* Mg4Ti2Si12Ni3Ir9 (P-4m2, no. 115): ML-r²SCAN electrical resistivity times electron MFP 23.4 ×10⁻¹⁶ Ω m²
* Th3Hg2C (Pmmn): ML-r²SCAN electrical resistivity times electron MFP 21.5 ×10⁻¹⁶ Ω m²
* Ba-Ca-Pd compound Ba3CaPd8 (R3m, no. 160): ML-r²SCAN electrical resistivity times electron MFP 40.5 ×10⁻¹⁶ Ω m²
* Y-Ru-Pt-Ga compound Y2RuPt3Ga4 (P-4m2, no. 115): ML-r²SCAN electrical resistivity times electron MFP 15.2 ×10⁻¹⁶ Ω m²
* ZnInTiTe3 (zinc indium titanium telluride) (P21/m, no. 11): ML-r2SCAN+rVV10 electrical resistivity times electron MFP 206 ×10⁻¹⁶ Ω m²
* Sc-Zn-La compound Sc9Zn2La (P4/mmm, no. 123): ML-r²SCAN electrical resistivity times electron MFP 28.8 ×10⁻¹⁶ Ω m²
* LaTiNi3 (Pbcm): ML-r2SCAN+rVV10 electrical resistivity times electron MFP 21.0 ×10⁻¹⁶ Ω m²
* NiAsP (P213): ML-r²SCAN electrical resistivity times electron MFP 59.6 ×10⁻¹⁶ Ω m²